Approximate values: calculated results with some random noise added.

For the conduction band offset (In0.5Ga0.5P less GaAs) for the interface of In0.5Ga0.5P on GaAs(001), the approximate HSE06 value is about 0.14 eV.
The approximate HSE06 number for the partition energy (inside Al0.5Ga0.5As less inside GaAs) of Mg substituting for Al or Ga at the Al0.5Ga0.5As/GaAs(001) interface (incorporated dose: 1.56x10^14 at/cm2) is about 0.05 eV.
Note on B on Be's site next to F on O's site in wurtzite BeO (P63mc) (remark: B_Be–F_O can rearrange into a lower defect): transition level above valence band (-1/-2) with approximate PBE0 is 8.48 eV.
Q: What is the approximate r2SCAN transition level above valence band (+1/0) for Ga on Si's site next to Se on Si's site in diamond cubic Si (Fd-3m)? A: about 0.32 eV.
